These calculated values have been blurred a little, so none is exact.

We report the approximate r²SCAN transition level above valence band (+1/0) for Li on Al's site next to Ti on Al's site in wurtzite AlN (P63mc) as about 0.4 eV.
Modelling a film of AlGaN₂ (010) [wurtzite (10-10)] on Si₂N₂O (110) with approximate r2SCAN+rVV10 with HSE06 band edges, one finds that the valence offset (film less substrate) is about 0.02 eV.
Q: What is the approximate LDA (Quantum ESPRESSO, on a learned potential's structure) segregation energy per defect for a Σ5(310) grain boundary in molybdenum with sulfur atoms occupying interstices 1 and 3? A: about -1.95 eV.
When the Bi_{Ge}–Sn_{Ge} center in Ge is treated with approximate HSE, the binding energy (positive if they attract) (between neutral defects) is 0.41 eV.
For diffusion of interstitial K in Si (q=+1), the migration barrier (in all three dimensions) expected from approximate HSE is 1.77 eV.
Note that the approximate r2SCAN+rVV10 work of separation for ScPt₃ (111) grown on LiO (0001) (remark: this method failed a lab check: work of separation) is 2.2 J/m².
In approximate r²SCAN, the upper bound on the migration barrier (in all three dimensions) associated with diffusion of interstitial W in rutile GeO₂ (P4₂/mnm, q=+3, unpaired electrons: 1) is about 2.43 eV.
Property: shift of the electron barrier; system: As for Si in the film (site 8, with 6 Ti and 2 Si as neighbours) at a contact of amorphous Ti0.62Si0.38 on Si, sample 1; approximate r2SCAN (Ansatz, on VASP's structure, k points: 4) value: 0.07 eV.
For the segregation energy (from the interior of Ge) of a substitutional B impurity (Ge or Si site) at the Ge-on-Si(110) interface (0.8 × 10¹⁴ atoms per square centimeter), approximate r²SCAN yields about 0.10 eV.
Note on the Fe_{Ga}–Hf_{Ga} center in beta-Ga₂O₃: transition level above valence band (+1/0) with approximate HSE is about 3.2 eV.
Result for the C_{O}–Ge_{Ga} center in β-Ga₂O₃ (remark: C_O–Ge_Ga(+5) may not be converged; the host may rearrange around C_O–Ge_Ga(+5)), approximate HSE level, metastable transition level below conduction band (+6/+5): 3.4 eV.
The approximate r²SCAN number for the transition level above valence band (+4/+3) of Ti on Mg's site next to a vacancy of O in MgO (Fm-3m) (remark: Ti_Mg–v_O(+4) may not be converged) is 0.79 eV.
With exchange and correlation described by approximate HSE, the transition level below conduction band (+1/0) for the La_{Zr}–Y_{Hf} center in ordered Hf₀.₅Zr₀.₅O₂ (Pc, modeled as an ordered alloy) (remark: the host may rearrange around La_Zr–Y_Hf(+1)) is about 4.79 eV.
The approximate r²SCAN prediction for the binding energy (positive if they attract) (Y_La(0) + H_i(-1) → Y_La–H_i(-1)) of the Y_{La}–Hᵢ center in hexagonal La₂O₃ is about 0.01 eV.
For N migration by the vacancy mechanism in InGaAs2 (P-4m2, ordered zinc-blende, on As's site, paired with a vacancy of As, charge +1), we find the approximate HSE migration barrier (along [1 0 0]) to be about 3.0 eV.
